{"formula": "GaGeYS", "sg": "R3m", "xc": "ML-r²SCAN+rVV10", "modulus of rigidity (G) [GPa]": 36}
{"formula": "In5Ga7As6P6", "sg": "C2", "xc": "ML-r2SCAN", "r2SCAN high-frequency relative permittivity": 11}